Rough figures, taken from calculations and perturbed at random.

Within the approximate r²SCAN approximation, the (3+/2+) defect level above the top of the valence band for the O-Ge pair (O_i–Ge_Y) in cubic Y2O3 (#206) (remark: the host may rearrange around Ge_Y–O_i(+3)) takes the value about -0.22 eV.
Using approximate PBE0, we find that the (3+/2+) defect level above the top of the valence band for the vacancy-Ta pair (V_O–Ta_Zr) in monoclinic ZrO2 is 3.7 eV.
The table lists the approximate HSE (1+/1−) defect level above the top of the valence band for Si on Ga's site next to interstitial O in β-Ga2O3 (C2/m) as 2.64 eV.
The entry for the O-Si pair (O_i–Si_C) in 4H-SiC (#186) records the approximate r²SCAN (0/2−) defect level above the top of the valence band as about 2.5 eV.
Density functional theory with approximate HSE puts the (5+/4+) defect level above the top of the valence band for the Ti-C pair (Ti_Al–C_O) in alpha-Al2O3 (#167) (remark: C_O–Ti_Al(+5) may not be converged; C_O–Ti_Al(+4) may not be converged) at 1.00 eV.
Method: approximate HSE; property: (1+/0) defect level above the top of the valence band; structure: the vacancy-Ca pair (V_N–Ca_Al) in w-AlN; value: 2.0 eV.
Note that the approximate PBE0 (1−/3−) defect level above the top of the valence band for the Ta-C pair (Ta_Hf–C_O) in HfO2 (#29) is 5.61 eV.
Approximate r²SCAN | the W-N pair (W_Hf–N_O) in HfZrO4 (#7, ordered arrangement of the alloy atoms) (remark: a level of N_O–W_Hf may be missing) | (3+/1+) defect level above the top of the valence band | about 0.6 eV
Approximate r²SCAN predicts the (1+/0) defect level above the top of the valence band for the Zn-Sn pair (Zn_In–Sn_In) in cubic In2O3 to be about 0.1 eV.
As for the Sn-In pair (Sn_Hf–In_Hf) in monoclinic HfO2 (remark: the host may rearrange around In_Hf–Sn_Hf(+1)), the (1+/0) defect level above the top of the valence band with approximate PBE0 comes out at 0.8 eV.
